Estimated by a model fitted to DFT

Calculations on a film of LuRh2(100) on NbP(001) with ML-predicted r2SCAN+rVV10 yield a work of separation per unit area of 4.3 J m-2.
With ML-predicted r2SCAN+rVV10, we obtain for the interface between Ta(110) and Mo2B(101) (remark: this method has passed no lab check, and failed one on pairs that react) an interface separation energy of 5.3 J m-2.
With ML-predicted r2SCAN+rVV10, we obtain for a film of Al(110) on FeP2(010) (remark: this method failed a lab check: work of separation) a work of separation per unit area of 1.9 J m-2.
Calculations on P4/mmm Sr2Nb5O9(001) on Fm-3m SnF3(100) with ML-predicted r2SCAN+rVV10 (remark: this method failed a lab check: work of separation) yield a work of separation per unit area of 2.8 J m-2.
With ML-predicted r2SCAN+rVV10, we obtain for a film of Ta2Ni(110) on Bi(01-12) a work of separation per unit area of 2.8 J m-2.
With ML-predicted r2SCAN+rVV10, we obtain for a film of cubic TaN(100) on TbVO4(110) (remark: this method failed a lab check: work of separation) a work of separation per unit area of 1.6 J m-2.
Calculations on a film of Li3N(10-10) on Ba3TiS5(001) with ML-predicted r2SCAN+rVV10 yield a work of separation per unit area of 0.6 J m-2.
Calculations on P63/mmc Tl(0001) on P4132 Ta3Al2C(100) with ML-predicted r2SCAN+rVV10 yield a work of separation per unit area of 1.9 J m-2.
Calculations on a film of Ag(111) on MnSb(10-10) with ML-predicted r2SCAN+rVV10 yield a work of separation per unit area of 1.4 J m-2.
Calculations on a film of TlInSe2(100) on GaAs(111)A with ML-predicted r2SCAN+rVV10 yield a work of separation per unit area of 0.5 J m-2.
Calculations on a film of LuIr2(110) on MgPd(110) with ML-predicted r2SCAN+rVV10 yield a work of separation per unit area of 3.1 J m-2.
With ML-predicted r2SCAN+rVV10, we obtain for a film of AuSn(0001) on GdSb(100) a work of separation per unit area of 1.8 J m-2.
With ML-predicted r2SCAN+rVV10, we obtain for a film of Ti3AlC(100) on CaPtO3(110) (remark: this method failed a lab check: work of separation) a work of separation per unit area of 5.4 J m-2.
With ML-predicted r2SCAN+rVV10, we obtain for Ti(0001) on Ga2O3(11−20) (corundum structure) (remark: this method failed a lab check: a work of adhesion's change between two substrates) an interface separation energy of 4.8 J m-2.
Calculations on a film of Ti3InN(111) on Mo(111) with ML-predicted r2SCAN+rVV10 yield a work of separation per unit area of 4 J m-2.
With ML-predicted r2SCAN+rVV10, we obtain for a film of PaN(111) on tetragonal GeO2(101) (remark: this method failed a lab check: work of separation) a work of separation per unit area of 7.1 J m-2.